Neural-network predictions (not calculations).

Task: estimate the ML-DFT-HSE06 result for trigonal BaPtSeO6 in P312.
Answer: predicted band gap 3.8 eV

Q: What does ML-r2SCAN+rVV10 give for the Pt2Si(100)/Ba3P2O8(0001) interface (remark: this method failed a lab check)?
A: The W_sep is 0.5 J/m².

Task: estimate the ML-DFT-r2SCAN result for a (010)-oriented surface of monoclinic Li12Ag6Sr in Cm.
Answer: WF 3.0 eV

Q: What does ML-r2SCAN+rVV10 give for the TiSi2(021) (Cmcm)/ZnGeP2(110) interface (remark: this method failed a lab check)?
A: The W_sep is 1.5 J/m².

Q: What does ML-DFT-r2SCAN give for monoclinic Sr2GaNbO6 in P21/c?
A: The CBM effective mass is 2.1 m₀.

Task: estimate the ML-DFT-r2SCAN result for amorphous 54.8Ta2O5-19.1Li2O-26.1SiO2 (mol%) (remark: a learned potential made the glass).
Answer: static dielectric constant 14

Task: estimate the ML-DFT-r2SCAN result for Mn2Pt3In in P42nm.
Answer: ħω_p 4.0 eV

Q: What does ML-HSE06 + SOC give for the interface of Ge0.21875Si0.78125 with Ge0.625Si0.375 on a (001) Si0.5Ge0.5 substrate (remark: this method failed a lab check)?
A: The conduction band discontinuity ΔEc (positive if higher in Si0.375Ge0.625) is 0.4 eV.

Q: What does ML-r2SCAN+rVV10 give for the Cu(111)–1L MoSi2N4 interface?
A: The unrelaxed work of separation W_sep is 0.4 J/m².

Task: estimate the ML-r2SCAN on a learned potential's paths result for migration of the Ni vacancy in trigonal Mg2NiO3 in P-3m1 (ion charge: 3, path: the easiest).
Answer: migration barrier 2.0 eV

Task: estimate the ML-DFT-r2SCAN result for orthorhombic FeAg42Pd7Au6 in Cmm2.
Answer: incompressibility 118 GPa

Task: estimate the ML-DFT-HSE06 result for the (001) surface of KNaSr2Ti2Ta2N8 in P4/nmm (from the bulk band edges).
Answer: ionization potential 3.0 eV

Task: estimate the ML-r2SCAN+rVV10 with HSE06 band edges result for a Pd(111) contact to SrZnF4(001) (remark: this method failed a lab check).
Answer: Schottky barrier height for electrons 2.6 eV

Q: What does ML-DFT-r2SCAN give for a (221)-oriented surface of tetragonal MgNb2Co2 in P4/mbm?
A: The γ_surf is 2.2 J/m².

Task: estimate the ML-DFT-r2SCAN result for the (310) surface of SrNiO3 in Pm-3m.
Answer: γ_surf 0.9 J/m²

Q: What does ML-r2SCAN+rVV10 give for monoclinic ordered CaCdTe0.5Se1.5 in C2 (remark: without LO-TO splitting)?
A: The highest Γ-point phonon frequency is 230 cm^-1.